Machine-learning estimates for known or invented materials.

Within ML-r²SCAN+rVV10, InBi₃Te₆ in #11 is found to have a Pugh ratio (K/G) of 3.29. Within ML-DFT-r2SCAN, Pt₇Ru₂In in #11 is found to have a L* of 87.2.